# Output of a DFT surrogate for known or invented materials (not first-principles results)

trigonal NaSrInF₆ (P-31c, No. 163)
functional: ML-r²SCAN
CBM effective mass: 0.65 mₑ

monoclinic Sc₂VCu₂Ni₂SbO₁₂ (P2/m, No. 10)
functional: ML-r²SCAN+U
CBM effective mass: 6.4 mₑ